monolayer MoSSe (S side down) on Ti(0001) was studied in ML-r2SCAN+rVV10 with HSE06 band edges (remark: this method failed a lab check), where its Schottky barrier height for electrons equals 0.80 eV. Y2Co5Ga2 (space group R-3m) was studied in ML-r²SCAN, where its free-carrier plasma frequency equals 2.52 eV. Cs2PtICl3 (space group Amm2) was studied in ML-r2SCAN+rVV10, where its hole mass equals 5.1 m0. Within ML-r²SCAN, La3Bi6Ti5 (space group Immm) is found to have a free-carrier plasma frequency of 1.54 eV. monoclinic Cs₂CdGeTeSe₃ (space group Cm, no. 8) (at 300 K) was studied in ML-r2SCAN+rVV10, where its lattice contribution to thermal conductivity in the isotopically pure limit equals 0.51 W/mK. cubic BaMg (space group Pm3̄m, no. 221) was studied in ML-r²SCAN, where its intrinsic resistivity at 300 K equals 37.3 μΩ-cm. trigonal NiGa₂O₄ (space group P3̄, no. 147) was studied in ML-HSE06, where its optical permittivity ε_opt equals 3.74. C18H26CuN4S4 (space group P-1) was studied in ML-r2SCAN+rVV10, where its electron band mass equals 20.2 m0.